Machine-learning estimates, not calculations

Compound, Method, Remark, Result
film of tetragonal MgF2 (100) on cubic ScN (100), ML-estimated r²SCAN+rVV10, -, work of separation (WoS) 0.5 J m⁻²
film of monoclinic MgV2O6 (001) on monoclinic BiVO4 (11-1), ML-estimated r²SCAN+rVV10, -, work of separation (WoS) 0.7 J m⁻²
Immm Li2PdO2(001) on P63/m Si3N4(10-10), ML-estimated r²SCAN+rVV10, -, work of separation (WoS) 2.9 J m⁻²
film of monoclinic Ni3Sn4 (001) on hexagonal LiPd (10-10), ML-estimated r²SCAN+rVV10, -, work of separation (WoS) 2.8 J m⁻²
P21/m ZrSe3(001) on P63/mmc MnTe(10-12), ML-estimated r²SCAN+rVV10, -, work of separation (WoS) 0.3 J m⁻²
film of B2 TiRe (110) on monoclinic BaBiO3 (10-1), ML-estimated r²SCAN+rVV10, this method failed a lab check: work of separation, work of separation (WoS) 3.9 J m⁻²
film of cubic Ti2C (100) on cubic CsPbBr3 (100), ML-estimated r²SCAN+rVV10, this method failed a lab check: work of separation, work of separation (WoS) 1.3 J m⁻²
Au (111) bonded to Li3PO4 (010) (lithiophosphate type), ML-estimated r²SCAN+rVV10, this method failed a lab check: a work of adhesion's change between two substrates, interfacial cleavage energy 0.6 J m⁻²
film of tetragonal Sn (110) on hexagonal NdGa2 (10-11), ML-estimated r²SCAN+rVV10, -, work of separation (WoS) 1.6 J m⁻²
Cu3Au (111) bonded to V-terminated V3Si (001) (A15 type), ML-estimated r²SCAN+rVV10, "this method has passed no lab check, and failed one on pairs that react", interfacial cleavage energy 3.7 J m⁻²
P63mc GaN(11-20) on P63/mmc MoS2(0001), ML-estimated r²SCAN+rVV10, -, work of separation (WoS) 0.3 J m⁻²
film of hexagonal Nb3S4 (10-10) on CsCl-type NdCd (100), ML-estimated r²SCAN+rVV10, -, work of separation (WoS) 2.2 J m⁻²
film of wurtz-stannite Cu2HgSiSe4 (010) on tetragonal SrTiN2 (001), ML-estimated r²SCAN+rVV10, -, work of separation (WoS) 0.6 J m⁻²
film of hexagonal Mg (10-11) on trigonal GeO2 (10-10), ML-estimated r²SCAN+rVV10, this method failed a lab check: work of separation, work of separation (WoS) 3.2 J m⁻²
Pm-3m Ni3Si(110) on R-3 ZnPtF6(01-12), ML-estimated r²SCAN+rVV10, this method failed a lab check: work of separation, work of separation (WoS) 1.5 J m⁻²
film of hexagonal Re (10-10) on α-Al (110), ML-estimated r²SCAN+rVV10, -, work of separation (WoS) 3.9 J m⁻²
film of L10 NbIr (110) on cubic V3Sb (100), ML-estimated r²SCAN+rVV10, -, work of separation (WoS) 4.4 J m⁻²
film of C15 MgCu2 (111) on delafossite PtCoO2 (01-12), ML-estimated r²SCAN+rVV10, -, work of separation (WoS) 2.6 J m⁻²
film of fcc Rh (100) on orthorhombic BaI2 (101), ML-estimated r²SCAN+rVV10, this method failed a lab check: work of separation, work of separation (WoS) 1.1 J m⁻²
film of cubic LuPd (110) on TiO2 (101) (P42/mnm), ML-estimated r²SCAN+rVV10, this method failed a lab check: work of separation, work of separation (WoS) 2.5 J m⁻²
Fm-3m ThSe(100) on P21/m Pt6Si5(001), ML-estimated r²SCAN+rVV10, -, work of separation (WoS) 2.7 J m⁻²
Pm-3m TiRe(100) on R-3m NaInS2(10-14), ML-estimated r²SCAN+rVV10, this method failed a lab check: work of separation, work of separation (WoS) 2.2 J m⁻²
film of trigonal Ti2O (0001) on cubic ZrRu (111), ML-estimated r²SCAN+rVV10, -, work of separation (WoS) 5 J m⁻²
film of cubic MgSe2 (100) on tetragonal CdSnAs2 (101), ML-estimated r²SCAN+rVV10, -, work of separation (WoS) 0.4 J m⁻²